Machine-learning estimates, not calculations

compound  symmetry  case  functional  result
3C-SiC  -  vacancy-assisted Ni on Si sites (with V_Si) [+2]  surrogate r2SCAN  long-range migration barrier 5.68 eV
AlAs  F-43m  vacancy-assisted O on As sites (with V_As) with charge 0, zinc-blende  ML-r2SCAN  migration barrier 2.59 eV
CaF2  Fm-3m  interstitial bromine diffusion, fluorite-type, charge +1  ML-predicted HSE06  activation energy for migration 1.06 eV
ZnO  P63mc  Cr atom at an interstitial site, q = +1, wurtzite  surrogate r2SCAN  rate-limiting migration barrier 0.72 eV
SiGe  F-43m  S on interstitial sites in the -2 charge state, ordered zinc-blende  ML-r2SCAN  migration barrier 1.26 eV
CdTe  F-43m  Ti(i) in charge state +1, zinc-blende  ML-HSE06  hopping barrier for long-range diffusion 1.11 eV
ZrO2  -  mobile interstitial W with charge +6, tetragonal  ML-predicted r2SCAN  migration barrier 3.07 eV
In2O3  Ia-3  Nb(In) diffusing via V(In) [-2], bixbyite  ML-predicted r2SCAN  energy barrier for diffusion (excluding formation) 2.79 eV